Machine-learning estimates for known or invented materials:

| Compound | Space group | Functional | Hole mass [m_e] |
|---|---|---|---|
| Rb<sub>2</sub>LiGaF<sub>6</sub> | Fm-3m, no. 225 | ML-r²SCAN | 6 |